Machine-learning estimates, not calculations

ML-predicted r2SCAN+rVV10 run on PdHg(110) on Cs₂P₃(111) (remark: this method failed a lab check: work of separation) finished: work per unit area to separate the interface into two free surfaces = 0.63 J m-2
ML-predicted r2SCAN+rVV10 run on YSi(001) on Hf₂Ge(211) finished: work per unit area to separate the interface into two free surfaces = 2.37 J m-2
ML-predicted r2SCAN+rVV10 run on FeRh(100) on NbSe₂(0001) finished: work per unit area to separate the interface into two free surfaces = 2.36 J m-2
ML-predicted r2SCAN+rVV10 run on Zr₂Ni(211) on Po(100) finished: work per unit area to separate the interface into two free surfaces = 2.65 J m-2
ML-predicted r2SCAN+rVV10 run on Nb₅B₆(010) on CoPt(001) finished: work per unit area to separate the interface into two free surfaces = 4.54 J m-2
ML-predicted r2SCAN+rVV10 run on hexagonal CuAlO₂(112̄0) on Sr₂NI(101̄4) finished: work per unit area to separate the interface into two free surfaces = 0.97 J m-2
ML-predicted r2SCAN+rVV10 run on TbTe(100) on Li₂CeP₂(0001) (remark: this method failed a lab check: work of separation) finished: work per unit area to separate the interface into two free surfaces = 0.54 J m-2
ML-predicted r2SCAN+rVV10 run on ThP(100) on Mg(0001) finished: work per unit area to separate the interface into two free surfaces = 1.11 J m-2
ML-predicted r2SCAN+rVV10 run on NbIr₃(111) on Pd(111) finished: work per unit area to separate the interface into two free surfaces = 5.01 J m-2
ML-predicted r2SCAN+rVV10 run on NbRu(101) on ZrGe(001) finished: work per unit area to separate the interface into two free surfaces = 3.39 J m-2
ML-predicted r2SCAN+rVV10 run on Ti₂N(210) on DyH₂(111) finished: work per unit area to separate the interface into two free surfaces = 1.96 J m-2
ML-predicted r2SCAN+rVV10 run on NiAs(101̄0) on GaAs(110) (remark: this method failed a lab check: work of separation) finished: work per unit area to separate the interface into two free surfaces = 0.8 J m-2
ML-predicted r2SCAN+rVV10 run on Bi₄Se₃(0001) on Ba₃SnO(111) finished: work per unit area to separate the interface into two free surfaces = 1.31 J m-2
ML-predicted r2SCAN+rVV10 run on ZrRh₃(110) on ZrTe(101̄0) finished: work per unit area to separate the interface into two free surfaces = 2.57 J m-2
ML-predicted r2SCAN+rVV10 run on TiTe₂(0001) on MoSi₂(001) finished: work per unit area to separate the interface into two free surfaces = 0.81 J m-2
ML-predicted r2SCAN+rVV10 run on PtCoO₂(112̄0) on YB₂(112̄0) finished: work per unit area to separate the interface into two free surfaces = 2.98 J m-2